Surrogate-model predictions

Crystal  Symmetry  System  Method  Remark  Result
monoclinic HfO2  P21/c  Ca on Hf's site next to P on O's site  surrogate HSE06  -  binding energy Eb (energy released on pairing) for Ca_Hf^{2-} + P_O^{-} ⇌ (Ca_Hf-P_O)^{3-} -0.48 eV
zircon (ZrSiO4)  -  B_Zr–Na_Zr  ML-HSE06  -  binding energy Eb (energy released on pairing) for EF = Ev + Eg/2 -0.31 eV
zinc-blende Si0.5Ge0.5  -  B_Ge–Ge_Si, an ordered alloy  estimated HSE06  -  binding energy Eb (energy released on pairing) for p-type limit, EF = Ev 0.05 eV
ordered Hf0.5Zr0.5O2  Pc  La_Zr–O_i, an ordered alloy  ML-HSE06  -  binding energy Eb (energy released on pairing) for La_Zr^{-} + O_i^{2-} ⇌ (La_Zr-O_i)^{3-} 0.35 eV
β-Si3N4  -  Li_Si–Sn_Si  estimated HSE06  shallow levels aren't counted  (3-/5-) charge transition level above the VBM 5.24 eV
SiC  P63mc  migration of the O interstitial, 4H, doubly positive  ML-predicted r2SCAN  -  migration barrier 2.94 eV
rutile GeO2  -  Y_Ge–Mn_i  estimated HSE06  shallow levels aren't counted  (+/0) charge transition level above the VBM 2.83 eV
C  Fd-3m  Se migration by the vacancy mechanism, diamond-cubic, on C's site, paired with a vacancy of C, charge +1  ML-r2SCAN  -  migration barrier 8.98 eV